Surrogate-model predictions for possibly hypothetical materials

According to ML-DFT (r2SCAN), the (30$\bar{3}$1) surface of hexagonal ZrAuZn$_{4}$ (space group P6/mmm, No. 191) has a vacuum work function of 4.23 eV.
According to ML-r2SCAN+rVV10, the (110) surface of monoclinic Mg$_{5}$Ge$_{2}$ (space group C2/m, No. 12) has a vacuum work function of 3.48 eV.
At the ML-r2SCAN+rVV10 level, the (11-22) surface of La3HfBi5 (space group P63/mcm) shows a vacuum work function of 3.74 eV.
At the ML-DFT (r2SCAN) level, the (101) surface of monoclinic ReAu$_{2}$Pt$_{2}$ (space group C2/m, No. 12) shows a vacuum work function of 5.29 eV.